Estimates for ideal, clean interfaces

[ML-estimated r2SCAN+rVV10] InS (101) [Pnnm] on Li2Te (111) [Fm-3m]: work of separation = 0.5 J/m²
[ML-estimated r2SCAN+rVV10] Pd (100) [Fm-3m] on Ti2GaN (10-10) [P63/mmc]: work of separation = 3 J/m²
[ML-estimated r2SCAN+rVV10] GeS (100) [Pnma] on NaI (100) [Fm-3m]: work of separation = 0.3 J/m²
[ML-estimated r2SCAN+rVV10] CaZn2As2 (0001) [P-3m1] on ZrO2 (100) [P42/nmc]: work of separation = 1.2 J/m²